YAgSn2S4 (space group P2/m), Cl at the S position (ClS); ML-DD-RSH-CAM (remark: further charges may be stable); charge-state transition level (0/+) referenced to the VBM: 1.2 eV
CdS (space group Fm-3m), Br at the S position (BrS); ML-HSE06 (remark: further charges may be stable); charge-state transition level (0/+) referenced to the VBM: 1.2 eV
CuPt2S4 (space group P2/m), Cl at the S position (ClS); ML-r2SCAN with HSE06 band edges (remark: further charges may be stable); charge-state transition level (0/+) referenced to the VBM: 0.8 eV
SrAl4O7 (space group Pnma), La on Sr's site; ML-HSE06 (remark: further charges may be stable); charge-state transition level (0/+) referenced to the VBM: 5.7 eV